Estimates for ideal, clean interfaces

Compound; Theory; Remark; Work of separation [J m⁻²]
R-3 calcium stannate (01-12) on R-3m sodium azide (01-12); surrogate r2SCAN+rVV10; -; 0.65
P63/mmc PtSn(10-10) on Cmcm chromium monoboride (111); surrogate r2SCAN+rVV10; -; 1.88
Fd-3m LiGa(100) on R-3m PtCoO2(11-20); surrogate r2SCAN+rVV10; -; 2.73
P4/mmm TiAlN2(001) [rock salt (100)] on Pmmn copper germanide (001); surrogate r2SCAN+rVV10; -; 2.05
P63/mmc thulium(0001) on R-3m NaHoS2(10-11); surrogate r2SCAN+rVV10; this method failed a lab check: work of separation; 1.78
Fm-3m aluminum(111) on P4/nmm Bi2OS2(001); surrogate r2SCAN+rVV10; this method failed a lab check: work of separation; 0.61
Fd-3m magnesium aluminate (100) on Fm-3m rubidium fluoride (100); surrogate r2SCAN+rVV10; -; 0.92
Pnma dinickel silicide (001) on R-3m SmSI(0001); surrogate r2SCAN+rVV10; this method failed a lab check: work of separation; 0.51
P63mc molybdenum mononitride (11-20) on P63mc zinc oxide (11-20); surrogate r2SCAN+rVV10; this method failed a lab check: work of separation; 2.37
Pm-3m SrTl(100) on P4/nmm lanthanum oxybromide (001); surrogate r2SCAN+rVV10; this method failed a lab check: work of separation; 0.6
Pm-3m scandium trialuminide (111) on Pm-3m LaMg(110); surrogate r2SCAN+rVV10; -; 2.01
Pm-3m TiRe(100) on Pm-3m Ti3AlN(110); surrogate r2SCAN+rVV10; -; 5.81
Pm-3m ErMg(111) on Cmcm CaAg(010); surrogate r2SCAN+rVV10; -; 1.53
F-43m gallium arsenide (111)B on P-3m1 neodymium oxysulfide (0001); surrogate r2SCAN+rVV10; -; 1.01
Pm-3m SrHg(111) on P63/mmc Os(0001); surrogate r2SCAN+rVV10; -; 2.51
Pm-3m RuAl(100) on Fm-3m LaP(100); surrogate r2SCAN+rVV10; this method failed a lab check: work of separation; 4.38